Machine-learning estimates, not calculations

ML-r2SCAN+rVV10 run on Rb2S (111)/LaBr3 (11-20) finished: work of separation = 0.25 J/m²